Machine-learning estimates, not calculations

Compound, Theory, Remark, Work of separation [J/m²]
Fm3̄m TiN(100)/P3̄m1 Ta₂C(101̄0) junction, ML-estimated r2SCAN+rVV10, -, 3.5
Li(110) on TiSi2(111) (C49 structure), ML-estimated r2SCAN+rVV10, "this method has passed no lab check, and failed one on pairs that react", 1.9
Pm-3m Sr3SnO(100) on P-31m CaSb2O6(10-12), ML-estimated r2SCAN+rVV10, this method failed a lab check: work of separation, 2.6
Fm3̄m Ir(100)/P6₃/mmc WB₂(0001) junction, ML-estimated r2SCAN+rVV10, -, 7.2
Cmcm YGe(010)/I4₁md NbAs(103) junction, ML-estimated r2SCAN+rVV10, -, 1.9
Pnma Ni₂Si(100)/P1̄ HfZrO₄(001) [baddeleyite (001)] junction, ML-estimated r2SCAN+rVV10, this method failed a lab check: work of separation, 1.8
I4/mcm Ta2B(211) on Fm-3m CsF(100), ML-estimated r2SCAN+rVV10, this method failed a lab check: work of separation, 0.8
R3̄m CdCl₂(0001)/Fm3̄m CaS(100) junction, ML-estimated r2SCAN+rVV10, -, 0.2